Estimates from a network trained on simulations (not calculations)

ML-r²SCAN run on Hf2TiAu9 (P4/mmm) finished: reflectance at 650 nm = 52 %
ML-r²SCAN run on hexagonal Ni6Sn2Si (#189) finished: reflectance at 650 nm = 60 %
ML-r²SCAN run on rhombohedral Sr5Sn20Ir4Rh6 (#166) finished: reflectance at 650 nm = 51 %
ML-r²SCAN run on TmTiSi (P4/nmm) finished: reflectance at 650 nm = 46 %
ML-r²SCAN run on tetragonal La2CuGa7 (#99) finished: reflectance at 650 nm = 62 %
ML-r²SCAN run on Sn5Y4 (P-3m1) finished: reflectance at 650 nm = 54 %
ML-r²SCAN run on tetragonal TaCr2Cu3Pd5Au2 (#119) finished: reflectance at 650 nm = 59 %
ML-r²SCAN run on tetragonal Sr2RuCoAg2 (#115) finished: reflectance at 650 nm = 56 %
ML-r²SCAN run on cubic Ti7VC8 (#225) finished: reflectance at 650 nm = 49 %
ML-r²SCAN run on ScGa3 (R-3m) finished: reflectance at 650 nm = 69 %
ML-r2SCAN+rVV10 run on orthorhombic PdInBi (#62) finished: reflectance at 650 nm = 66 %
ML-r²SCAN run on hexagonal LaV3Pd2 (#191) finished: reflectance at 650 nm = 59 %
ML-r²SCAN run on La2CrSiN (P21/m) finished: reflectance at 650 nm = 42 %
ML-r²SCAN run on orthorhombic Dy6Y9Np25S40 (#43) finished: reflectance at 650 nm = 44 %
ML-r²SCAN run on Na3S4 (Fd-3m) finished: reflectance at 650 nm = 21 %
ML-r²SCAN run on Sc2RhAg3 (P4/mmm) finished: reflectance at 650 nm = 52 %
ML-r²SCAN run on orthorhombic RhFeIn2 (#47) finished: reflectance at 650 nm = 54 %
ML-r²SCAN run on monoclinic Ca2ZrP2 (#12) finished: reflectance at 650 nm = 30 %
ML-r²SCAN run on tetragonal Ti2Mn2Al (#127) finished: reflectance at 650 nm = 58 %
ML-r²SCAN run on monoclinic La3Zn2Pd2Pt2 (#12) finished: reflectance at 650 nm = 53 %
ML-r²SCAN run on rhombohedral Mn2Rh4GaAs (#166) finished: reflectance at 650 nm = 49 %
ML-r²SCAN run on orthorhombic Sr3GaAlGe2 (#44) finished: reflectance at 650 nm = 41 %
ML-r²SCAN run on monoclinic Zn3Ga24Ir4Rh2 (#12) finished: reflectance at 650 nm = 57 %
ML-r²SCAN run on rhombohedral Ti3V3Pd13Ru3Au (#166) finished: reflectance at 650 nm = 64 %